Output of a DFT surrogate for real and hypothetical materials (not calculations)

Calculations on LiSe7SiTb3 in P6_3, #173 with ML-DFT-r2SCAN yield a modulus of rigidity of 30.2 GPa.
With ML-DFT-r2SCAN, we obtain for F2N2S2SrZnZr2 in Pmm2, #25 a modulus of rigidity of 41.5 GPa.
Calculations on Al5As3Te3 in Pna21 with ML-r2SCAN+rVV10 yield a modulus of rigidity of 30.2 GPa.
Calculations on In2AsBr3 in P63/mmc with ML-DFT-r2SCAN yield a modulus of rigidity of 8.0 GPa.